Machine-learning estimates for possibly hypothetical materials

ML-r²SCAN run on scheelite-type sodium lanthanum tungstate [I-4, no. 82] finished: predicted min. direct gap = 4.70 eV
ML-HSE06 run on MgScIO₆ [C2/c, no. 15] finished: predicted min. direct gap = 4.50 eV
ML-HSE06 run on MgZn2Se2S [Cmc21] finished: predicted min. direct gap = 3.16 eV
ML-r2SCAN+U run on Ni₂Ga₂O₅ [P222₁, no. 17] finished: predicted min. direct gap = 2.49 eV